Rough figures, taken from calculations and perturbed at random.

The value we adopt for the approximate HSE06 (1+/0) charge transition level below the CBM of the As-As pair (As_Si–As_Si) in elemental silicon is 0.60 eV.
For Mg on Hf's site in HfZrO4 (Pc, an ordered alloy) (remark: the host may rearrange around Mg_Hf(0)), the (0/1-) charge transition level below the CBM at the approximate HSE06 level of theory is 4.29 eV.
Approximate HSE06 puts the (0/1-) charge transition level below the CBM for the In-Sn pair (In_Si–Sn_Si) in elemental silicon at 0.9 eV.
Within the approximate HSE06 approximation, the (0/1-) charge transition level below the CBM for C on Si's site next to Mg on Si's site in α-quartz SiO2 (P3221) (remark: C_Si–Mg_Si can rearrange into a lower defect) takes the value about 6.07 eV.
Evaluating the (1+/1-) charge transition level below the CBM for the N-O pair (Nᵢ–Oᵢ) in 4H-carborundum (P6₃mc, hexagonal) (remark: N_i–O_i can rearrange into a lower defect; the host may rearrange around N_i–O_i(+1)) with approximate HSE06 gives 1.58 eV.
